Predictions of a model fitted to DFT for real and hypothetical materials (not first-principles results).

Task: estimate the ML-DFT (r2SCAN) result for Hf4ClBi [C2/c].
Answer: resistivity–mean free path product (ρλ) 34.4 ×10⁻¹⁶ Ω m²

Q: What does ML-r2SCAN+U give for AgCaMoNbO₆ [F-43m, No. 216]?
A: The resistivity–mean free path product (ρλ) is 38.9 ×10⁻¹⁶ Ω m².

Task: estimate the ML-DFT (r2SCAN) result for Hf₆Zn₇ [R-3m, No. 166].
Answer: resistivity–mean free path product (ρλ) 20.7 ×10⁻¹⁶ Ω m²

Q: What does ML-DFT (r2SCAN) give for BaCu₃Ga₂ [Cmcm, No. 63]?
A: The resistivity–mean free path product (ρλ) is 19.5 ×10⁻¹⁶ Ω m².

Task: estimate the ML-DFT (r2SCAN) result for Ba₂Ni₂In [Immm, No. 71].
Answer: resistivity–mean free path product (ρλ) 19.8 ×10⁻¹⁶ Ω m²

Task: estimate the ML-r2SCAN+rVV10 result for LaTi₄Se₈ [P2/m, No. 10].
Answer: resistivity–mean free path product (ρλ) 52.7 ×10⁻¹⁶ Ω m²

Task: estimate the ML-DFT (r2SCAN) result for Ga6Al9SnGe2As14 [Ima2].
Answer: resistivity–mean free path product (ρλ) 84 ×10⁻¹⁶ Ω m²

Q: What does ML-DFT (r2SCAN) give for La₇Si₇Ag₄Pt₁₀ [P2₁/c, No. 14]?
A: The resistivity–mean free path product (ρλ) is 32.2 ×10⁻¹⁶ Ω m².

Task: estimate the ML-DFT (r2SCAN) result for LaNiCuSr₂ [P4/nmm, No. 129].
Answer: resistivity–mean free path product (ρλ) 26.8 ×10⁻¹⁶ Ω m²

Task: estimate the ML-r2SCAN+rVV10 result for PaRu₃ [Immm, No. 71].
Answer: resistivity–mean free path product (ρλ) 11.1 ×10⁻¹⁶ Ω m²

Task: estimate the ML-DFT (r2SCAN) result for Ac6SeSb5 [C2/m].
Answer: resistivity–mean free path product (ρλ) 45.9 ×10⁻¹⁶ Ω m²

Task: estimate the ML-DFT (r2SCAN) result for SrLaAs₂P₂Ir₂ [P6₃mc, No. 186].
Answer: resistivity–mean free path product (ρλ) 25.3 ×10⁻¹⁶ Ω m²

Task: estimate the ML-DFT (r2SCAN) result for Sr2CuIn [P4/mmm].
Answer: resistivity–mean free path product (ρλ) 16.0 ×10⁻¹⁶ Ω m²

Q: What does ML-DFT (r2SCAN) give for Ni₅Zn₄Au [P4/mmm, No. 123]?
A: The resistivity–mean free path product (ρλ) is 10.6 ×10⁻¹⁶ Ω m².

Task: estimate the ML-DFT (r2SCAN) result for Yb₃Cd₆BiB₂W₂ [P222, No. 16].
Answer: resistivity–mean free path product (ρλ) 27.4 ×10⁻¹⁶ Ω m²

Q: What does ML-DFT (r2SCAN) give for CaZrBiP [P6₃mc, No. 186]?
A: The resistivity–mean free path product (ρλ) is 45.9 ×10⁻¹⁶ Ω m².

Q: What does ML-r2SCAN+rVV10 give for ErScSb₂ [R-3m, No. 166]?
A: The resistivity–mean free path product (ρλ) is 54.8 ×10⁻¹⁶ Ω m².

Task: estimate the ML-DFT (r2SCAN) result for Ca5V2Sn [I4/mcm].
Answer: resistivity–mean free path product (ρλ) 56.0 ×10⁻¹⁶ Ω m²

Task: estimate the ML-DFT (r2SCAN) result for PdAl2Si [Pnma].
Answer: resistivity–mean free path product (ρλ) 17.6 ×10⁻¹⁶ Ω m²

Q: What does ML-DFT (r2SCAN) give for Sr₃MgIn₂ [Cmmm, No. 65]?
A: The resistivity–mean free path product (ρλ) is 17.6 ×10⁻¹⁶ Ω m².

Task: estimate the ML-DFT (r2SCAN) result for RuNi₁₄Zn [Amm2, No. 38].
Answer: resistivity–mean free path product (ρλ) 10.5 ×10⁻¹⁶ Ω m²

Task: estimate the ML-DFT (r2SCAN) result for Y2Pt4Si3Sn [P-4m2].
Answer: resistivity–mean free path product (ρλ) 12.4 ×10⁻¹⁶ Ω m²

Q: What does ML-DFT (r2SCAN) give for Ti2Co2Au [P4/mbm]?
A: The resistivity–mean free path product (ρλ) is 16.9 ×10⁻¹⁶ Ω m².

Q: What does ML-DFT (r2SCAN) give for Ba₃Pt₃Zn₈ [Immm, No. 71]?
A: The resistivity–mean free path product (ρλ) is 20.4 ×10⁻¹⁶ Ω m².